fcc metallic rhodium, dilute Hf impurity
functional: ML-r²SCAN
heat of solution from its element: -2.6 eV

cubic cobalt metal [#223], dilute Ir impurity
functional: ML-r²SCAN
heat of solution from its element: 0.1 eV

C [P63/mmc], dilute Ti solute
functional: ML-r2SCAN+rVV10
heat of solution from its element: 4.5 eV

rhombohedral elemental antimony [#166], dilute Te impurity
functional: ML-r2SCAN+rVV10
heat of solution from its element: 0.0 eV

fcc nickel, dilute Cu impurity
functional: ML-r²SCAN
heat of solution from its element: 0.2 eV

hexagonal elemental iron [#194], dilute Ta impurity
functional: ML-r2SCAN+rVV10
heat of solution from its element: 0.0 eV